- HoO(NO3) (Aem2), temperature: 300: ML-DFT (r2SCAN) isotopically pure average lattice thermal conductivity at room temperature (r2SCAN, BTE) 2.0 W/m-K
- monoclinic Ba4Ca5O9 (C2): ML-DFT (r2SCAN) isotopically pure average lattice thermal conductivity at room temperature (r2SCAN, BTE) 1.9 W/m-K
- monoclinic Mn6O7F5 (Cm), at a temperature of 300 K: ML-r2SCAN+U monoisotopic lattice thermal conductivity 9 W/m-K
- monoclinic Bi4TaO8Cl (C2/c), at a temperature of 300 K: ML-DFT (r2SCAN) monoisotopic lattice thermal conductivity 1.5 W/m-K
- hexagonal SrAl2O4 (strontium aluminate) (P63), at a temperature of 300 K: ML-DFT (r2SCAN) monoisotopic lattice thermal conductivity 1.6 W/m-K
- monoclinic Ge2SiP3 (C2/m): ML-DFT (r2SCAN) isotopically pure average lattice thermal conductivity at room temperature (r2SCAN, BTE) 29 W/m-K
- CaY2Se4 (P4/mmm), at 300 K: ML-r2SCAN+rVV10 monoisotopic lattice thermal conductivity 5 W/m-K
- orthorhombic K2MnSe2 (Ibam), at a temperature of 300 K: ML-r2SCAN+rVV10 monoisotopic lattice thermal conductivity 1.4 W/m-K